Read every value below as a machine-learned estimate of what the stated method would give, not as a calculation or measurement. Some random noise has been added.

The predicted work of separation (relaxed, with the impurity staying on whichever surface gives the lower energy) for the Nb(110)/ZrO2(101) (tetragonal zirconia structure) interface with H impurities at 4.4e14 cm⁻² (remark: this method failed a lab check: a work of adhesion's change between two substrates), using surrogate r2SCAN+rVV10, is about 1.4 J/m2.
Question: For Sb(0001) in contact with MnP-type NiSi(011) across an interface containing 6.0 atoms/nm² of H (remark: not checked against measurements), what is the work of separation (relaxed, with the impurity staying on whichever surface gives the lower energy) in surrogate r2SCAN? Answer: about 0.2 J/m2.
Note that the surrogate r2SCAN+rVV10 work of separation for Cu(001)/RuO2(100) (rutile structure) with S at an areal density of 12.0 nm^-2 between film and substrate (remark: this method has passed no lab check, and failed one on pairs that react) is about 0.8 J/m².
Based on surrogate r2SCAN, the separation energy per unit area (after relaxation, impurity kept on the side that minimizes the energy) for Cu(001) on TaN-ended ε-Fe2N-type Ta2N(-12-11) with a sheet density of 1.2e15 Mg atoms per cm² trapped beneath the film (remark: not checked against measurements) is estimated at about 2.23 J/m².
In this work, the relaxed work of separation (impurity left on the energetically preferred surface) for the Pt(111)/fluorite-type SrF2(110) stack with 3/4 ML of Cr between the layers (remark: not checked against measurements) at the surrogate r2SCAN level is 1.1 J/m2.
The surrogate r2SCAN+rVV10 data give the relaxed adhesion energy (work per area to split the interface, minimized over which surface keeps the impurity) for a film of Rh(111) on La2SiO5(100) (X1 oxyorthosilicate structure) with 8.6 atoms of C per square nanometre at the interface (remark: this method failed a lab check: a work of adhesion's change between two substrates) as 1.1 J/m².
The surrogate r2SCAN+rVV10 prediction for the relaxed work of separation of a layer of Cu(111) on a substrate of baddeleyite-type HfO2(111) with H at a dose of 8.2e14 cm^-2 sandwiched between them (remark: this method failed a lab check: a work of adhesion's change between two substrates) is 0.6 J/m2.
Surrogate r2SCAN predicts the interfacial work of separation (both surfaces relaxed, impurity retained by the one that binds it more strongly) for the interface between NiAl(110) and rhenium diboride-type ReB2(11-20) containing 13.4 O atoms per square nanometre (remark: not checked against measurements) to be about 1.31 J/m2.
Modelling a film of Cu(111) on Nb-ended aluminium diboride-type NbB2(0001) with 2/3 ML of Cl at the interface (remark: this method has passed no lab check, and failed one on pairs that react) with surrogate r2SCAN+rVV10, one finds that the relaxed film-substrate work of separation is about 0.4 J/m2.
The table lists the surrogate r2SCAN relaxed interfacial work of separation for Ga(010)/TiO2(110) (rutile structure) with S at 4.4 atoms per nm² between film and substrate (remark: not checked against measurements) as 0.53 J/m2.
Entry for the Cu3Au(111)/CrB-type VB(101) boundary decorated with 7.4 F atoms per square nanometre (remark: not checked against measurements): surrogate r2SCAN separation energy per unit area (after relaxation, impurity kept on the side that minimizes the energy) = 0.7 J/m2.
Question: For the Zn(0001)-on-V-ended V3Si(111) (A15 structure) interface carrying an amount of H equivalent to 1/2 ML (remark: this method has passed no lab check, and failed one on pairs that react), what is the relaxed separation energy per unit area in surrogate r2SCAN+rVV10? Answer: about 2.04 J/m2.
Within surrogate r2SCAN+rVV10, the relaxed interfacial work of separation for the Pt(111)/spinel-type MgGa2O4(001) interface with F at 10.1 atoms per nm² (remark: this method failed a lab check: a work of adhesion's change between two substrates) comes to 0.90 J/m².
Modelling a film of Ru(0001) on YVO4(100) (zircon structure) with H at a coverage of 0.21 ML at the interface (remark: not checked against measurements) with surrogate r2SCAN, one finds that the relaxed adhesion energy (work per area to split the interface, minimized over which surface keeps the impurity) is 0.5 J/m2.
Our surrogate r2SCAN estimate of the relaxed separation work (lower of the values for leaving the impurity on the film or on the substrate) for Ru(0001)/MoO2(010) (tugarinovite structure) with 9.9 atoms of F per square nanometre between film and substrate (remark: not checked against measurements) is 0.5 J/m2.
As for the Pt(001)/PdCoO2(01-12) (delafossite structure) interface after the addition of a sheet density of 5.8e14 Al atoms per cm² (remark: this method has passed no lab check, and failed one on pairs that react), the interfacial work of separation with surrogate r2SCAN+rVV10 comes out at 2.72 J/m2.
